Machine-learning estimates, not calculations

crystal; functional; remark; ideal work of separation [J/m^2]
Nb (110)/Si-terminated Mo3Si (110); surrogate r²SCAN+rVV10; this method has passed no lab check, and failed one on pairs that react; 4.1
monoclinic Ga2O3 (100)/SrNiF6 (11-20) interface; surrogate r²SCAN+rVV10; -; 0.4
HfSi (001)/ferroelectric orthorhombic ZrO2 (100) interface; surrogate r²SCAN+rVV10; this method failed a lab check: work of separation; 1.9
Pt3Sn(111) on GeO2(100) (rutile structure); surrogate r²SCAN+rVV10; this method failed a lab check: a work of adhesion's change between two substrates; 0.5
P21/c Pd7Se2(001) on Pbcn Rh2O3(100); surrogate r²SCAN+rVV10; this method failed a lab check: work of separation; 1.8
CaAg (111)/TiB2 (10-12) interface; surrogate r²SCAN+rVV10; -; 2.4
Bi (01-12)/Nb (110) interface; surrogate r²SCAN+rVV10; -; 2.5
P6/mmm SrPd5(10-10) on P-3c1 Mg4Nb2O9(0001); surrogate r²SCAN+rVV10; this method failed a lab check: work of separation; 1.1
FePt (101)/In (001) interface; surrogate r²SCAN+rVV10; -; 2.4
TaP (001)/Ca2Sn (100) interface; surrogate r²SCAN+rVV10; this method failed a lab check: work of separation; 2.2
Mo2N (001)/Ta2B (001) interface; surrogate r²SCAN+rVV10; -; 5.2
PtSb (10-10)/V3S (110) interface; surrogate r²SCAN+rVV10; -; 1.9
RuAl (111)/cubic CdSe (111)A interface; surrogate r²SCAN+rVV10; this method failed a lab check: work of separation; 2
Pb (100)/Cd2GeAs4 (001) interface; surrogate r²SCAN+rVV10; this method failed a lab check: work of separation; 0.6
cubic CsPbBr3 (100)/SnO (001) interface; surrogate r²SCAN+rVV10; -; 0.3
Fe3Al (100)/Cs (100) interface; surrogate r²SCAN+rVV10; -; 0.6
GaP (100)/CdP2 (100) interface; surrogate r²SCAN+rVV10; -; 1.6
Y3TaO7 (110)/CeO2 (111) interface; surrogate r²SCAN+rVV10; -; 2.4
Fm-3m SrO(100) on Pm-3m K3AuO(100); surrogate r²SCAN+rVV10; -; 0.4
Fm-3m ZrC(100) on Pm-3m TiRu(100); surrogate r²SCAN+rVV10; -; 3.5
TiAl (101)/Ru7B3 (0001) interface; surrogate r²SCAN+rVV10; -; 5.3
P63/mmc CuS(0001) on Fm-3m Rb2PbCl6(111); surrogate r²SCAN+rVV10; this method failed a lab check: work of separation; 0.9
P6/mmm AlB2(10-11) on Immm Sr2PdO3(001); surrogate r²SCAN+rVV10; this method failed a lab check: work of separation; 1.8
ErMg (111)/CaTe (100) interface; surrogate r²SCAN+rVV10; this method failed a lab check: work of separation; 1
Ag (111)/Fe (100) interface; surrogate r²SCAN+rVV10; -; 2.4
CoAl (110)/ZrMo2 (110) interface; surrogate r²SCAN+rVV10; -; 4.2
TiTe2 (0001)/Ru7B3 (0001) interface; surrogate r²SCAN+rVV10; -; 2.3
SrPd2 (100)/TaNi2 (001) interface; surrogate r²SCAN+rVV10; -; 3.1
ScSi (010)/hexagonal ZnS (10-10) [4H polytype] interface; surrogate r²SCAN+rVV10; this method failed a lab check: work of separation; 1.5
Er (0001)/HfSi (110) interface; surrogate r²SCAN+rVV10; -; 2.8
Ag (110)/MgMoN2 (10-10) interface; surrogate r²SCAN+rVV10; this method failed a lab check: work of separation; 1.4
I41md NbAs(103) on P21/m ZrSe3(001); surrogate r²SCAN+rVV10; this method failed a lab check: work of separation; 0.6